| formula | space group | system | functional | remark | result |
|---|---|---|---|---|---|
| triclinic Ho4Hf3O12 | #2 | Nb-on-Hf substitution (Nb_{Hf}) | ML-r2SCAN with HSE06 band edges | further charges may be stable; 4f levels left out | (+/0) thermodynamic transition level above the valence band edge 3.99 eV |
| non-crystalline Ti-doped SiO₂ (11 cation % Ti) | - | - | ML-r2SCAN+rVV10 | a learned potential made the glass | mass per unit volume 2.30 g cm⁻³ |
| Ac3Al2VO9 | P-3m1 | - | ML-PBEsol+U | - | ion-clamped dielectric constant 4.95 |
| glassy (Ga2O3)0.61(Nb2O5)0.39 | - | - | ML-r2SCAN with HSE06's shift | a learned potential made the glass; this method failed a lab check | estimated optical band gap (Tauc) 4.40 eV |
| tetragonal Tm5Zr10Sc10Sb5Mo2(1 0 1) slab | #97 | - | ML-DFT (r2SCAN) | - | work function φ 3.35 eV |
| glassy (La2O3)0.613(SiO2)0.387 | - | - | ML-r2SCAN with HSE06's shift | a learned potential made the glass; this method failed a lab check | estimated optical band gap (Tauc) 5.42 eV |
| triclinic C8H18Cl4Si2 | #2 | neutral Cl vacancy (V_{Cl}), chlorine-rich environment | ML-r2SCAN+rVV10 | - | ΔEf 3.31 eV |
| tetragonal Hg4Te3Se | #122 | V_{Hg} migration, ion charge: 2, path: the easiest | ML-r2SCAN+rVV10 on a learned potential's paths | - | migration energy 0.83 eV |